ML estimates (not first-principles results).

In0.5Ga0.5As0.9375Sb0.0625/In0.125Al0.6875Ga0.1875As0.625Sb0.375 on InP(110); ML-HSE06 + SOC (remark: this method failed a lab check); valence band step from the second layer to the first layer 0.05 eV
GaAs/AlAs0.5625P0.4375 on Al0.0625Ga0.9375As(001); ML-HSE06 + SOC (remark: this method failed a lab check); valence band step from the second layer to the first layer 0.74 eV
Si0.96875Sn0.03125/Si0.625Ge0.375 on Ge(110); ML-HSE06 + SOC (remark: this method failed a lab check); valence band step from the second layer to the first layer -0.14 eV
In0.75Al0.25As/In0.6875Al0.25Ga0.0625As0.9375P0.0625 on In0.625Al0.375As(001); ML-HSE06 + SOC (remark: this method failed a lab check); valence band step from the second layer to the first layer 0.05 eV
AlP0.75As0.25/GaP0.6875As0.3125 heterojunction, pseudomorphic on In0.482Al0.518As(001); ML-HSE06 + SOC (remark: this method failed a lab check); valence band step from the second layer to the first layer -0.57 eV
Ga0.75Al0.25As/GaP0.125As0.875 heterojunction, pseudomorphic on AlAs(001); ML-HSE06 + SOC (remark: this method failed a lab check); valence band step from the second layer to the first layer -0.11 eV
Al0.25In0.75As/In0.5625Al0.4375As0.5625Sb0.4375 heterojunction, pseudomorphic on InP(001); ML-HSE06 + SOC (remark: this method failed a lab check); valence band step from the second layer to the first layer -0.42 eV
InP0.0625As0.9375/Al0.4375In0.5625As heterojunction, pseudomorphic on InP(001); ML-HSE06 + SOC (remark: this method failed a lab check); valence band step from the second layer to the first layer 0.34 eV
GaAs0.6875P0.3125/GaAs0.625P0.375 on GaP(110); ML-HSE06 + SOC (remark: this method failed a lab check); valence band step from the second layer to the first layer 0.05 eV
InP/CdSe0.1875S0.8125 heterojunction, pseudomorphic on InP(001); ML-HSE06 + SOC (remark: this method failed a lab check); valence band step from the second layer to the first layer 0.73 eV
In0.25Ga0.75As0.0625Sb0.9375/Ga0.4375Al0.5625Sb heterojunction, pseudomorphic on GaSb(001); ML-HSE06 + SOC (remark: this method failed a lab check); valence band step from the second layer to the first layer 0.29 eV
ZnTe0.375S0.625/As0.03125Ge0.84375Sn0.125 heterojunction, pseudomorphic on GaAs(001); ML-HSE06 + SOC (remark: this method failed a lab check); valence band step from the second layer to the first layer -1.28 eV
Cd0.8125Zn0.1875Se/CdTe heterojunction, pseudomorphic on GaSb(001); ML-HSE06 + SOC (remark: this method failed a lab check); valence band step from the second layer to the first layer -0.93 eV
Ga0.625Al0.375N/In0.3125Al0.375Ga0.3125N heterojunction, pseudomorphic on GaN(10−10); ML-HSE06 + SOC (remark: this method failed a lab check); valence band step from the second layer to the first layer -0.27 eV
GaP0.625As0.375/Al0.1875Ga0.8125As0.3125P0.6875 heterojunction, pseudomorphic on InP(110); ML-HSE06 + SOC (remark: this method failed a lab check); valence band step from the second layer to the first layer 0.11 eV
AlP0.8125As0.1875/GaAs heterojunction, pseudomorphic on GaAs(001); ML-HSE06 + SOC (remark: this method failed a lab check); valence band step from the second layer to the first layer -0.84 eV
ZnS0.3125Te0.6875/GaP0.25Sb0.75 on Ge(110); ML-HSE06 + SOC (remark: this method failed a lab check); valence band step from the second layer to the first layer -0.91 eV
Hg0.1875Cd0.8125S0.75Te0.25/AlSb heterojunction, pseudomorphic on GaSb(001); ML-HSE06 + SOC (remark: this method failed a lab check); valence band step from the second layer to the first layer -0.91 eV
In0.6875Al0.3125As0.8125P0.1875/MgSe0.9375S0.0625 heterojunction, pseudomorphic on GaSb(110); ML-HSE06 + SOC (remark: this method failed a lab check); valence band step from the second layer to the first layer 1.68 eV
In0.625Al0.375As0.6875P0.3125/In0.875Ga0.125As0.625P0.375 on GaSb(110); ML-HSE06 + SOC (remark: this method failed a lab check); valence band step from the second layer to the first layer -0.08 eV
InP/InP0.5625As0.4375 heterojunction, pseudomorphic on In0.5625Ga0.4375P(001); ML-HSE06 + SOC (remark: this method failed a lab check); valence band step from the second layer to the first layer -0.32 eV
CdS0.875Te0.125/InP on Zn0.875Cd0.125Se(001); ML-HSE06 + SOC (remark: this method failed a lab check); valence band step from the second layer to the first layer -0.48 eV
Ga0.875In0.125As/In0.4375Ga0.5625As0.5P0.5 heterojunction, pseudomorphic on GaAs(001); ML-HSE06 + SOC (remark: this method failed a lab check); valence band step from the second layer to the first layer 0.19 eV
In0.1875Al0.5Ga0.3125P/ZnSe heterojunction, pseudomorphic on GaAs(001); ML-HSE06 + SOC (remark: this method failed a lab check); valence band step from the second layer to the first layer 0.28 eV